Estimated by a model fitted to DFT

{"compound": "Ge", "space_group": "Fd-3m", "system": "vacancy-assisted Br on Ge sites (with V_Ge) carrying total charge +1, diamond-cubic", "method": "ML-estimated r2SCAN", "long-range migration barrier [eV]": 1.53}
{"compound": "Ga2O3", "space_group": "C2/m", "system": "interstitially diffusing Sn in the 0 charge state, β-phase", "method": "ML-r2SCAN", "migration barrier [eV]": 0.53}
{"compound": "Si", "system": "Ni(i)(+1), diamond-cubic", "method": "estimated r2SCAN", "migration barrier [eV]": 0.18}
{"compound": "TiO2", "space_group": "I41/amd", "system": "In in interstitial configuration in charge state +1, anatase", "method": "ML-predicted HSE06", "migration barrier [eV]": 0.91}
{"compound": "SiC", "space_group": "P63mc", "system": "Hf migration by the vacancy mechanism, 4H, on Si's site, paired with a vacancy of Si, charge -2", "method": "ML-predicted r2SCAN", "long-range migration barrier [eV]": 3.59}
{"compound": "SnO", "space_group": "P4/nmm", "system": "Pt migration by the interstitial mechanism, tetragonal, charge 0", "method": "ML-estimated r2SCAN", "migration enthalpy [eV]": 0.97}
{"compound": "monoclinic HfO₂", "space_group": "P2₁/c", "system": "interstitial vanadium diffusion, q=+2", "method": "ML-HSE06", "migration barrier [eV]": 2.93}
{"compound": "In2O3", "system": "N interstitial, q = -1, bixbyite", "method": "ML-predicted HSE06", "migration barrier [eV]": 1.88}
{"compound": "zinc-blende CdTe", "system": "Ti_Cd-V_Cd pair in the -2 charge state", "method": "surrogate HSE06", "kinetic barrier to long-range diffusion [eV]": 1.39}
{"compound": "LaAlO3", "space_group": "R-3c", "system": "hafnium migration by the interstitial mechanism, rhombohedral, charge +2", "method": "ML-predicted HSE06", "kinetic barrier to long-range diffusion [eV]": 1.79}
{"compound": "C", "space_group": "Fd-3m", "system": "diffusing Ti interstitials in charge state +4, diamond-cubic", "method": "surrogate r2SCAN", "energy barrier for diffusion (excluding formation) [eV]": 2.44}
{"compound": "Si3N4", "system": "C_N–V_N complex in charge state 0, β-phase", "method": "estimated HSE06", "migration barrier [eV]": 5.15}
{"compound": "InGaAs2", "system": "Hf atom at an interstitial site carrying total charge +4, ordered zinc-blende", "method": "estimated HSE06", "migration energy [eV]": 1.73}
{"compound": "Pt", "space_group": "Fm-3m", "system": "Zr_Pt + V_Pt complex, fcc", "method": "ML-estimated r2SCAN", "migration barrier [eV]": 1.53}
{"compound": "wurtzite GaN", "system": "interstitial Re atoms, q = +3", "method": "estimated r2SCAN", "energy barrier for diffusion (excluding formation) [eV]": 1.57}
{"compound": "SiO2", "space_group": "P3221", "system": "interstitial copper diffusion, α-quartz, charge -1", "method": "ML-r2SCAN", "activation energy for migration [eV]": 0.26}